Estimates, from a fitted model

# ML-estimated volume per atom [Å³]; ML-estimated total thermal conductivity [W/mK]
AlCrSb3 = 23 3.59
BaSi3 = 23 8.9
Mg5Nb4O15 = 11.3 3.01
Ca4GeAs4 = 25 1.77
NdBiAu = 26 1.42
CuNiF4 = 11.1 4.12
Yb2W2O9 = 12.4 3.45
SrPdAu = 22 45.1